Output of a DFT surrogate for known or invented materials (not first-principles results):

Ni2Pb2RhS2 (R-3m) / ML-r²SCAN / shear modulus G 33.0 GPa
BCo3 (R-3c) / ML-r²SCAN / shear modulus G 78 GPa
V4PRhC2 (P-1) / ML-r²SCAN / shear modulus G 115 GPa
Ag2GeIrSc2Sn14 (P4/mmm) / ML-r²SCAN / shear modulus G 17.7 GPa
matlockite-type BrFPb / ML-r²SCAN / shear modulus G 16.1 GPa
Na4Ni5O10 (P-1) / ML-r2SCAN+U / shear modulus G 66 GPa
Ca2Ga3InSi2Zn5 (R3m) / ML-r²SCAN / shear modulus G 35.2 GPa
Cu3MnS4 (P-43m) / ML-r2SCAN+rVV10 / shear modulus G 22.7 GPa
Ge14Nb7S14Se33Zr3 (R3m) / ML-r2SCAN+rVV10 / shear modulus G 19.0 GPa
F6Li2Ru (P42/mnm) / ML-r²SCAN / shear modulus G 29.9 GPa
Zr2NbNi14Ge8 (P-1) / ML-r²SCAN / shear modulus G 70 GPa
Mn2Fe2AcSb2 (I4/m) / ML-r²SCAN / shear modulus G 32.9 GPa